{"formula": "non-crystalline Pb0.4La0.38Al0.22O1.3", "xc": "ML-r2SCAN+rVV10", "remark": "a learned potential made the glass", "energy of formation [eV/atom]": -2.68}
{"formula": "non-crystalline BaYSiOxNy (Ba:Y:Si = 57:29:14, O:N = 78:22)", "xc": "ML-r2SCAN+rVV10", "remark": "a learned potential made the glass", "Young's modulus E [GPa]": 56}